Compound; Symmetry; Case; Method; Remark; Result
Nb2S9; P-1; nitrogen substitutional on sulfur; ML-r2SCAN+rVV10 with HSE06 band edges; further charges may be stable; (0/−) acceptor level above the valence band 0.93 eV
largely disordered ZrPb on amorphous Al2O3; -; -; ML-r²SCAN; a learned potential made the glass; unrelaxed work of adhesion 1.33 J m⁻²
MgMnIr3Ge; Pmc21; -; ML-r²SCAN; -; room-temperature resistivity 41.9 μΩ cm
C22H17N; C2; -; ML-r²SCAN; -; B0 9.5 GPa